Note: every value here is a machine-learned estimate of the named method's result; none was calculated or measured. Some random noise has been added.

The binding energy (energy cost of separating the pair) for neutral pair from neutral constituents for copper at an interstitial site complexed with vanadium at an interstitial site in cubic GaAs, according to ML-HSE06 hybrid DFT, is 0.5 eV.
ML-r2SCAN meta-GGA predicts the segregation energy per atom (most stable interface position minus a position inside the semiconductor) for an interface between LaSn<sub>3</sub> and Si (110) containing O at an interstitial site (remark: an idealized interface) to be about -1.69 eV.
Estimated segregation energy (minimum dopant energy over interface sites minus its energy within the semiconductor) for one O atom in an interstitial position at an interface site in the Zr<sub>5</sub>Te<sub>4</sub>/Si (110) stack (remark: an idealized interface) (ML-r2SCAN meta-GGA): -1.23 eV.
Turning to a film of TiN (001) on Pd<sub>2</sub>Si (11-21) with 6.6e14 atoms/cm² of H at the interface (remark: this method has passed no lab check, and failed one on pairs that react), the ML-r²SCAN+rVV10 relaxed separation work amounts to 1.5 J/m2.
Modelling B occupying one Si site at the interface that Si (110) forms with CoSi (remark: an idealized interface) with ML-r2SCAN meta-GGA, one finds that the segregation energy (negative when the best interface site is more stable than a site inside the semiconductor) is -0.5 eV.
The ML-HSE06 hybrid DFT pairing energy (neutral defects, energy released on pairing) for the B-Cd pair (Bᵢ–Cd_{Ge}) in zinc-blende GeSi (modeled as an ordered alloy) is 1.78 eV.
Note on a Fe-for-Al substitution neighboring a B-for-Al substitution in corundum (Al2O3): binding energy (positive if they attract) (between neutral defects) with ML-HSE06 hybrid DFT is about 1.1 eV.
As for interstitial Co next to interstitial Ni in zinc-blende SiGe (F-43m, an ordered alloy), the complex binding energy (> 0 is attractive) for neutral pair from neutral constituents with ML-HSE06 hybrid DFT comes out at 0.66 eV.
For a system consisting of F on P's site next to interstitial Au in zinc-blende GaP (F-43m), the ML-HSE06 hybrid DFT binding energy (positive if they attract) (between neutral defects) is 3.0 eV.
For the P–Be complex (P_O–Be_Ti) in anatase TiO₂, ML-HSE06 hybrid DFT gives the complex binding energy (neutral pair from neutral constituents, positive = bound) as 2.89 eV.
Within ML-r2SCAN meta-GGA, the segregation energy (minimum dopant energy over interface sites minus its energy within the semiconductor) for the Sc_i defect at the interface of Si (111) with an overlayer of Ir<sub>2</sub>Si (Co2Si type) (remark: an idealized interface) comes to -4.35 eV.
For a system consisting of a single W interstitial at an interface site in the LaGe/Ge (110) stack (remark: an idealized interface), the ML-r2SCAN meta-GGA segregation energy (negative when the best interface site is more stable than a site inside the semiconductor) is -4.0 eV.
